# Neural-network predictions for real and hypothetical materials

90SiO₂·10MgO glass | ML-r2SCAN meta-GGA (remark: a learned potential made the glass) | estimated Eg (with band tails): 4.81 eV
Ga₈Si₈As₅₁Te₃₃ glass | ML-HSE06 hybrid DFT (remark: a learned potential made the glass) | estimated bandgap without tail states: 1.54 eV
Mg₀.₄₈Si₀.₄₅Ti₀.₀₇O₁.₄₀₉N₀.₀₇₄ glass | ML-HSE06 hybrid DFT (remark: a learned potential made the glass) | estimated Eg (with band tails): 4.29 eV
Si₁₁Te₈₉ glass | ML-r²SCAN+D3 (remark: a learned potential made the glass) | estimated bandgap without tail states: 0.95 eV